Estimates for ideal, clean interfaces

## tetragonal NbAs (001) on rhombohedral Ga$_{3}$PO$_{7}$ (11-20)
ML-predicted r2SCAN+rVV10 results
remark: this method failed a lab check: work of separation
work of separation W$_{sep}$: 3.46 J/m²

## Pnnm RuP2(101) on P4/nmm NdOCl(001)
ML-predicted r2SCAN+rVV10 results
work of separation W$_{sep}$: 0.63 J/m²

## hexagonal Y$_{5}$Ge$_{3}$ (10-10) on cubic LuNiSb (110)
ML-predicted r2SCAN+rVV10 results
remark: this method failed a lab check: work of separation
work of separation W$_{sep}$: 2.17 J/m²

## W (110) [Im-3m] on hexagonal GaN (11-20)
ML-predicted r2SCAN+rVV10 results
remark: this method failed a lab check: work of separation
work of separation W$_{sep}$: 3.04 J/m²

## hexagonal Mg (0001) on cubic HfO$_{2}$ (111)
ML-predicted r2SCAN+rVV10 results
remark: this method failed a lab check: work of separation
work of separation W$_{sep}$: 0.57 J/m²

## rhombohedral CdCN$_{2}$ (01-12) on orthorhombic Gd$_{3}$GaO$_{6}$ (110)
ML-predicted r2SCAN+rVV10 results
work of separation W$_{sep}$: 1.19 J/m²

## Pm-3n Nb3Te(111) on F-43m GaP(111)B
ML-predicted r2SCAN+rVV10 results
remark: this method failed a lab check: work of separation
work of separation W$_{sep}$: 3.17 J/m²

## cubic VIr$_{3}$ (110) on hexagonal TaB$_{2}$ (10-12)
ML-predicted r2SCAN+rVV10 results
work of separation W$_{sep}$: 4.76 J/m²